Sr2NiSe4 in #139; ML-r2SCAN+U; wavelength of the dip in R(λ): 439 nm
Fe2CO2F6 in Ima2; ML-r2SCAN+SOC; r2SCAN gap with SOC: 2.21 eV
film of Cu (111) on ReB2 (10−10) (rhenium diboride structure); ML-r2SCAN+rVV10 (remark: this method failed a lab check); contact angle θ: 2 deg
Al6TeO12 in #148, H_i defect; ML-DD-RSH-CAM (remark: further charges may be stable); donor ionization energy (+/0): 1.73 eV
ScNi2Al2 in #127; ML-r2SCAN; average volume per atom: 14.3 Å³/atom
TiSiRh2 in #225; ML-r2SCAN; interband ε_2 at 1 eV: 20.2
SiSeS in #122, P_S defect, under the most favorable growth conditions for the defect; ML-r2SCAN+rVV10 with HSE06 band edges (remark: further charges may be stable); charge-state 0 formation energy (E_F at the VB maximum): 1.00 eV
Y2Po2Se in P-3m1; ML-r2SCAN; Debye temperature from the mean phonon frequency: 201 K